Surrogate-model predictions

| Formula | Functional | Remark | Interfacial work of separation [J m-2] |
|---|---|---|---|
| Fddd TiSi2(001) on R-3m Sr2NI(0001) | estimated r²SCAN+rVV10 | this method failed a lab check: work of separation | 0.43 |
| Mo<sub>3</sub>Ge(110)/PdCoO<sub>2</sub>(01-12) | estimated r²SCAN+rVV10 | - | 3.2 |
| In(101) on CdF2(111) (fluorite structure) | estimated r²SCAN+rVV10 | this method failed a lab check: a work of adhesion's change between two substrates | 0.57 |
| Ta<sub>5</sub>B<sub>6</sub>(010)/ZnSiN<sub>2</sub>(010) | estimated r²SCAN+rVV10 | this method failed a lab check: work of separation | 2.67 |
| KMgH<sub>3</sub>(110)/CuGaSe<sub>2</sub>(101) | estimated r²SCAN+rVV10 | - | 0.92 |
| CoF<sub>2</sub>(110)/Na<sub>4</sub>OI<sub>2</sub>(001) | estimated r²SCAN+rVV10 | - | 0.46 |
| B-terminated MgB<sub>2</sub>(0001)–Re(0001) interface | estimated r²SCAN+rVV10 | this method has passed no lab check, and failed one on pairs that react | 6.03 |
| Ag<sub>3</sub>Sn(021)/KLaS<sub>2</sub>(10-14) | estimated r²SCAN+rVV10 | this method failed a lab check: work of separation | 0.64 |
| Bi(0001)/As<sub>2</sub>Te<sub>3</sub>(001) | estimated r²SCAN+rVV10 | this method failed a lab check: work of separation | 0.36 |
| TiGe<sub>2</sub>(010)/ZnGeO<sub>3</sub>(0001) | estimated r²SCAN+rVV10 | this method failed a lab check: work of separation | 1.01 |
| Rh(100)/SrAg<sub>5</sub>(10-10) | estimated r²SCAN+rVV10 | - | 2.75 |
| ZrB<sub>2</sub>(11-20)/Al(100) | estimated r²SCAN+rVV10 | - | 3.28 |